Rough figures, taken from calculations and perturbed at random

{"formula": "diamond (C)", "case": "Sn on C's site next to a vacancy of C", "xc": "approximate HSE06", "energy gain upon Sn_C(0) + v_C(+1) → Sn_C–v_C(+1) [eV]": 9.39}
{"formula": "w-AlN", "case": "Sc on the Al sublattice and the B-on-Al substitution on neighbouring sites", "xc": "approximate HSE06", "binding energy (positive if they attract) (B_Al(0) + Sc_Al(0) + e⁻ → B_Al–Sc_Al(-1)) [eV]": 0.3}
{"formula": "α-quartz SiO2", "sg": "P3221", "case": "N on O's site next to a vacancy of O", "xc": "approximate HSE06", "remark": "N_O–v_O(0) has rearranged away from the named sites", "pair binding energy at total charge 0 [eV]": 1.76}
{"formula": "α-Al2O3", "case": "Ga_Al-V_Al pair", "xc": "approximate HSE06", "remark": "Ga_Al–v_Al(+1) can rearrange into a lower defect; Ga_Al–v_Al can rearrange into a lower defect; the host may rearrange around v_Al(+1); v_Al can rearrange into a lower defect", "fixed-charge binding energy (q = +1) [eV]": -0.19}
{"formula": "Hf0.5Zr0.5O2 in hafnia's polar orthorhombic form, with Hf and Zr in alternate (001) planes", "case": "W_Hf-Y_Hf pair", "xc": "approximate HSE06", "remark": "some electrons of W_Hf–Y_Hf(-5) may be the host's own; W_Hf–Y_Hf(-5) may not be converged; some electrons of W_Hf(-4) may be the host's own", "binding energy of the -5 complex [eV]": -0.37}
{"formula": "cubic GaAs", "case": "As_Ga-S_As complex", "xc": "approximate HSE06", "binding energy (positive if they attract) (Fermi level at the valence band's top) [eV]": -0.34}
{"formula": "bixbyite In2O3", "case": "Sn_In-V_In pair", "xc": "approximate HSE06", "charge-conserving binding energy for Sn_In(+1) + v_In(-3) → Sn_In–v_In(-2) [eV]": 1.34}
{"formula": "orthorhombic Si2N2O", "case": "B on Si's site next to N on O's site", "xc": "approximate HSE06", "binding energy of the -2 complex [eV]": -1.02}
{"formula": "baddeleyite-type HfO2", "case": "La at a site normally held by Hf directly beside one Sr atom in place of a host Hf atom", "xc": "approximate HSE06", "defect-pair binding energy for La_Hf(-1) + Sr_Hf(-2) → La_Hf–Sr_Hf(-3) [eV]": -0.11}
{"formula": "zircon-type HfSiO4", "case": "La_Hf-La_Hf pair", "xc": "approximate HSE06", "binding energy (positive if they attract) (between neutral defects) [eV]": -0.09}
{"formula": "monoclinic Ga2O3", "case": "nearest-neighbor pair of Ti on the Ga site and substitutional Ge on the Ga sublattice", "xc": "approximate HSE06", "binding energy (positive if they attract) (between neutral defects) [eV]": -0.56}
{"formula": "4H-SiC", "case": "F at an interstitial site and the F_i defect on neighbouring sites", "xc": "approximate HSE06", "binding energy (positive if they attract) (F_i(-1) + F_i(-1) → F_i–F_i(-2)) [eV]": -0.32}
{"formula": "wurtzite GaN", "sg": "P63mc", "case": "nearest-neighbour configuration of the Zn_Ga substitutional defect and the Ca-on-Ga substitution", "xc": "approximate HSE06", "binding energy at E_F = mid-gap [eV]": -0.38}
{"formula": "c-Si", "case": "single C interstitial directly beside an interstitial F atom", "xc": "approximate HSE06", "binding energy (positive if they attract) (between neutral defects) [eV]": 2.33}
{"formula": "zinc-blende CdTe", "case": "single H interstitial immediately neighbouring a single P atom replacing Te", "xc": "approximate HSE06", "charge-neutral pair binding energy [eV]": 2.94}
{"formula": "rutile TiO2", "case": "Ga on the Ti sublattice directly beside the O vacancy", "xc": "approximate HSE06", "remark": "sensitive to the host's soft mode", "defect-pair binding energy for Ga_Ti(-1) + v_O(+1) → Ga_Ti–v_O(0) [eV]": 0.51}